According to ML-r²SCAN, against HSE06's band edges, an As-on-W substitution (AsW) in orthorhombic WO3 in Pnma has an ionization energy of the deepest defect level, measured from the nearer band edge of 1.20 eV. At the ML-r²SCAN, against HSE06's band edges level, a N self-interstitial (N_i) in monoclinic SbON in P21/c shows an ionization energy of the deepest defect level, measured from the nearer band edge of 1.20 eV. At the ML-r²SCAN, against HSE06's band edges level, In on Ti's site in BaTi6O13 in P-1 shows an ionization energy of the deepest defect level, measured from the nearer band edge of 0.96 eV. At the ML-r²SCAN+rVV10, against HSE06's band edges level, a Na-on-Mg substitution (NaMg) in rhombohedral MgHgSeS in R3m shows an ionization energy of the deepest defect level, measured from the nearer band edge of 0.244 eV. At the ML-r²SCAN, against HSE06's band edges level, a C-on-Sn substitution (CSn) in tetragonal BeSnP2 in I-42d shows an ionization energy of the deepest defect level, measured from the nearer band edge of 0.360 eV. At the ML-r²SCAN, against HSE06's band edges level, Sb on Te's site in CuZn2GaTe4 in I-42m shows an ionization energy of the deepest defect level, measured from the nearer band edge of 0.337 eV. At the ML-r²SCAN, against HSE06's band edges level, H in an interstitial position (H_i) in tetragonal AlSb in P42/mnm shows an ionization energy of the deepest defect level, measured from the nearer band edge of 0.54 eV. According to ML-r²SCAN, against HSE06's band edges, H in an interstitial position (H_i) in orthorhombic Be3WN4 in Pmn21 has an ionization energy of the deepest defect level, measured from the nearer band edge of 1.23 eV. According to ML-r²SCAN, against HSE06's band edges, H in an interstitial position (H_i) in orthorhombic CsNaTiO3 in Cmcm has an ionization energy of the deepest defect level, measured from the nearer band edge of 1.26 eV. According to ML-r²SCAN, against HSE06's band edges, an O self-interstitial (O_i) in tetragonal MgSr3Ti4O12 in P4/mmm has an ionization energy of the deepest defect level, measured from the nearer band edge of 1.20 eV. At the ML-r²SCAN+rVV10, against HSE06's band edges level, P on S's site in Ag2CdSnSe2S2 in C2 shows an ionization energy of the deepest defect level, measured from the nearer band edge of 0.367 eV. According to ML-r²SCAN, against HSE06's band edges, a C-on-N substitution (CN) in orthorhombic LiAlSi2N4 in Pbca has an ionization energy of the deepest defect level, measured from the nearer band edge of 2.20 eV. At the ML-r²SCAN, against HSE06's band edges level, a Mg-on-Al substitution (MgAl) in tetragonal CuZnAl2Si3BN8 in P-4 shows an ionization energy of the deepest defect level, measured from the nearer band edge of 0.93 eV. At the ML-r²SCAN, against HSE06's band edges level, Co on Si's site in MgSiO3 in R-3 shows an ionization energy of the deepest defect level, measured from the nearer band edge of 3.28 eV. According to ML-r²SCAN+rVV10, against HSE06's band edges, a Co-on-Ge substitution (CoGe) in orthorhombic RbGeOF in Pna21 has an ionization energy of the deepest defect level, measured from the nearer band edge of 1.32 eV. At the ML-r²SCAN, against HSE06's band edges level, Cl in an interstitial position (Cl_i) in tetragonal Ba2ZrO4 in I4/mmm shows an ionization energy of the deepest defect level, measured from the nearer band edge of 1.58 eV. According to ML-r²SCAN, against HSE06's band edges, H in an interstitial position (H_i) in trigonal RbAlGeO4 in P31c has an ionization energy of the deepest defect level, measured from the nearer band edge of 1.63 eV. According to ML-r²SCAN, against HSE06's band edges, interstitial N in MgHgSi2As4 in I-4 has an ionization energy of the deepest defect level, measured from the nearer band edge of 0.57 eV. According to ML-r²SCAN, against HSE06's band edges, Mn in an interstitial position (Mn_i) in tetragonal BeZnSi2P4 in I-4 has an ionization energy of the deepest defect level, measured from the nearer band edge of 0.72 eV. At the ML-r²SCAN+rVV10, against HSE06's band edges level, Fe on Ge's site in GeS2 in P21/c shows an ionization energy of the deepest defect level, measured from the nearer band edge of 1.37 eV. According to ML-r²SCAN+rVV10, against HSE06's band edges, a Zn-on-Mg substitution (ZnMg) in tetragonal MgCdSiS4 in I-4 has an ionization energy of the deepest defect level, measured from the nearer band edge of 0.58 eV. At the ML-r²SCAN+rVV10, against HSE06's band edges level, a Na-on-Mg substitution (NaMg) in tetragonal Mg3ZnBe2S6 in I-42d shows an ionization energy of the deepest defect level, measured from the nearer band edge of 0.98 eV. According to ML-r²SCAN, against HSE06's band edges, Ni in an interstitial position (Ni_i) in rhombohedral La3YO6 in R-3 has an ionization energy of the deepest defect level, measured from the nearer band edge of 2.40 eV.